Estimates, from a fitted model

# ML-estimated bandgap [eV]; ML-estimated characteristic Debye temperature [K]; ML-estimated linear thermal expansion coefficient [10⁻⁶ K⁻¹]
Se₂SnSr₂Te₂ (space group No. 40): 1.27 180 15.4
BrOTl: 2.15 140 24.8
Pb₀.₈Hg₀.₂I₂: 2.28 97 29.0
KSbTe₃Zn: 1.04 150 23.7
BeF₃Rb: 10.27 270 29.2
BrClSn: 3.53 150 28.2
Ba5Nd3Sm4In3S20: 2.45 260 12.6
Al₂Hg₅Te₈: 0.87 140 7.6
HgIn₄P₄S (space group No. 160): 1.09 250 5.5
Li8OSe6: 1.90 270 26.9
AlAs₀.₉₆N₀.₀₄: 2.03 390 4.5
Ga₂S₂Se₂Zn (space group No. 5): 2.96 290 8.9
Mo₄.₅W₄.₅O₂₆: 2.60 360 10.0
As₂BaMg₂: 1.55 320 13.3
Na2RbO3: 3.15 350 29.0
Cd8FFe5O15: 2.36 370 10.2